Please note that all values here are machine-learned estimates of the indicated method's results, not actual calculations or measurements. Some random noise has been added.

System: N on Si's site next to Sn on Ge's site in zinc-blende SiGe (F-43m, an ordered alloy); functional: estimated HSE06 hybrid DFT; binding energy (positive if bound) for neutral pair from neutral constituents: 1.01 eV.
The estimated HSE06 hybrid DFT functional places the binding energy of the complex (neutral defects, positive means attraction) for oxygen incorporated on the silicon sublattice neighboring bromine incorporated on the germanium sublattice (O_{Si}–Br_{Ge}) in zinc-blende Si0.5Ge0.5 (F-43m, no. 216, an ordered alloy) at about 2.6 eV.
In the case of an interstitial hafnium atom bound to a vacancy decorated with four Bi on adjacent substitutional sites in diamond cubic elemental silicon, the incremental binding energy (separate cluster and interstitial minus the combined complex, all neutral) from estimated HSE06 hybrid DFT is 0.78 eV.
Next is the dopant-decorated vacancy Al2V in silicon (Si) with a single scandium interstitial attached (remark: all defects neutral), where estimated HSE06 hybrid DFT puts the incremental interstitial binding energy at 1.6 eV.
We report the estimated HSE06 hybrid DFT Eb (positive = bound) for neutral pair from neutral constituents for Sn on Si's site next to interstitial Ru in zinc-blende SiGe (F-43m, an ordered alloy) as 0.1 eV.
When the Y_{Ge}–S_{Ge} pair in diamond-cubic Ge is treated with estimated HSE06 hybrid DFT, the complex binding energy (neutral pair from neutral constituents, isolated defects minus complex) is 2.7 eV.
In the estimated HSE06 hybrid DFT description of a Se dopant on a Ge site neighboring a Na dopant on a Si site (SeGe–NaSi) in zincblende SiGe (F-43m, chemically ordered alloy), the pair binding energy (positive if bound) for neutral defects is about 2.9 eV.
Evaluating the interstitial trapping energy for platinum at an interstitial site held at a vacant site bordered by one Te in substitutional positions in diamond cubic Si (Fd-3m, no. 227) (remark: all defects neutral) with estimated HSE06 hybrid DFT gives about 4.4 eV.
Next is a cluster of one In and one Te substituted next to a vacancy in Si (elemental silicon), where estimated HSE06 hybrid DFT puts the full dissociation energy (cost of separating the cluster into a vacancy and individual dopants, all neutral) at about 4.85 eV.
Estimated interstitial detachment energy (cost of moving the added interstitial far from the cluster, all species neutral) for the defect in diamond-cubic germanium (Fd-3m, No. 227) made by adding one gold atom in an interstitial position to a vacant site bordered by two C in substitutional positions (estimated HSE06 hybrid DFT): 4.53 eV.
